Calculated results with some random noise added

According to approximate HSE06, the C_Si-N_O complex in α-quartz SiO2 has a reaction energy gain for C_Si(0) + N_O(0) → C_Si–N_O(0) of 0.68 eV.
At the approximate HSE06 level, arsenic in place of one germanium atom next to a F_i interstitial in germanium shows a binding energy for all-neutral constituents of 1.06 eV.
According to approximate HSE06, a nearest-neighbor pair of lithium in place of one gallium atom and iron on the gallium site in wurtzite GaN (P63mc) has a complex binding energy for total charge -1 of 0.03 eV.
According to approximate HSE06, Lu at a site normally held by Hf immediately neighbouring Nb substituting for Hf in monoclinic HfO2 (P21/c) has a binding energy associated with Lu_Hf(-1) + Nb_Hf(+1) → Lu_Hf–Nb_Hf(0) of 0.28 eV.
At the approximate HSE06 level, the Ge_Y-O_i complex in bixbyite Y2O3 shows a stabilization energy of the pair in Ge_Y(-1) + O_i(-2) → Ge_Y–O_i(-3) of -0.35 eV.
According to approximate HSE06, F at an interstitial site immediately neighbouring substitutional Au on the Si site in silicon has a binding energy of the pair in charge state 0 of 0.88 eV.
According to approximate HSE06, B at a site normally held by N directly beside the B-on-N substitution in bulk hexagonal BN (remark: B_N(+1) may not be converged) has a defect-pair binding energy for B_N(0) + B_N(+1) → B_N–B_N(+1) of 3.44 eV.
According to approximate HSE06, As at a C site paired with a Si atom occupying a C site in C (Fd-3m) has a fixed-charge binding energy (q = -1) of -0.89 eV.